ML-r2SCAN+D3 gives Te-Ga-As glass (34 at.% Ga and 10 at.% As, balance Te) (remark: a learned potential made the glass) a predicted gap without tail states of 1.3 eV.